Approximate values from a learned model (not simulated directly):

- tetragonal Mg29O28 (space group P4/mmm, #123): ML-r2SCAN meta-GGA single-crystal elastic constant C33 290 GPa
- SnMo3(PO4)6 (space group P1): ML-r²SCAN+U single-crystal elastic constant C33 98 GPa